Estimated by a model fitted to DFT

When a Ni_i interstitial paired with a Ni interstitial in rock-salt MgO is calculated with ML-estimated HSE06 (remark: shallow levels aren't counted), the transition level above valence band (0/-1) is 6.5 eV.
When the 1NN complex of substitutional Nb on the Mo site with F substituting for S in bulk 2H-MoS2 is calculated with ML-predicted HSE06 (remark: shallow levels aren't counted), the transition level for 0/-1 relative to the VBM is 1.08 eV.